Machine-learning estimates, not calculations

Q: What does surrogate HSE06 give for the Fe_C-V_C pair in the +1 charge state in 4H-SiC?
A: The migration barrier is 4.92 eV.

Task: estimate the ML-estimated HSE06 result for selenium substituting for oxygen next to an extra, interstitial lithium atom in baddeleyite-type HfO2 (remark: shallow levels aren't counted).
Answer: thermodynamic +5/+3 level above the valence band 0.99 eV

Q: What does ML-predicted HSE06 give for one Li atom in place of a host Zr atom with Al substituting for Zr as its nearest neighbour in monoclinic ZrO2?
A: The association energy for Al_Zr(-1) + Li_Zr(0) → Al_Zr–Li_Zr(-1) is 1.08 eV.

Task: estimate the ML-estimated HSE06 result for the nearest-neighbour pair of substitutional Ca on the Al site and the Ba_Al substitutional defect in α-Al2O3 (remark: shallow levels aren't counted).
Answer: energy of the 0/-1 transition above the valence band top 1.63 eV

Q: What does ML-estimated HSE06 give for the 1NN complex of substitutional S on the N site with Ag on the Ga sublattice in wurtzite GaN?
A: The binding energy for Ag_Ga(-1) + S_N(+1) → Ag_Ga–S_N(0) is 0.98 eV.

Task: estimate the ML-estimated DFT-HSE06 result for interstitial vanadium diffusion in rutile SnO2 in P42/mnm (charge state +5).
Answer: migration barrier 0.62 eV

Task: estimate the ML-HSE06 result for N on Ge's site next to Pt on Ge's site in germanium (remark: shallow levels aren't counted).
Answer: transition level for +1/0 relative to the VBM 0.16 eV